Throughout this document, values are a machine-learned model's estimates of what the named functional would produce, not calculations or measurements. Some random noise has been added.

Method: ML-predicted r2SCAN; property: segregation energy per atom (most stable interface position minus a position inside the semiconductor); structure: one Ag atom in an interstitial position sitting between the La5Si3 film and the Si(001) surface (remark: an idealized interface); value: -2.1 eV.
The ML-predicted HSE06 data give the pair binding energy for the Sn_Ge substitutional defect adjacent to N on the O sublattice in rutile GeO2 (remark: all defects neutral) as -0.5 eV.
Evaluating the interface segregation energy for a single Ti interstitial at the boundary between SiGe(110) and a film of Gd (remark: an idealized interface) with ML-predicted r2SCAN gives about -3.9 eV.
Note that the ML-predicted r2SCAN segregation energy (energy change on moving the dopant from inside the semiconductor to its most stable interface site) for an interface between ZrMo2 and Si(110) containing As substituting for Si (remark: an idealized interface) is about -1.3 eV.
In the case of substitutional Cd on the Zn site immediately neighbouring a vacant Ga site in crystalline InGaZnO4, with Ga and Zn ordered in rows, the pair stabilization energy (energy saved by combining two neutral defects into a neutral complex) from ML-predicted HSE06 is 0.36 eV.
Property: interfacial work of separation; system: CuPd(110) on α-cristobalite-type SiO2(111) with 4.8 atoms of H per square nanometre trapped beneath the film (remark: not checked against measurements); ML-predicted r2SCAN value: 0.5 J/m².
The predicted separation energy per unit area (after relaxation, impurity kept on the side that minimizes the energy) for the Cu(111)/B-ended MgB2(10-14) (aluminium diboride structure) interface after the addition of Cl at an areal density of 11.7 nm^-2 (remark: not checked against measurements), using ML-predicted r2SCAN, is 0.2 J/m².
In the case of Ge (Fd-3m) with the Ni-on-Ge substitution sitting right next to a substitutional Ba atom, the binding energy (separated minus paired, all defects neutral) from ML-predicted HSE06 is 2.1 eV.
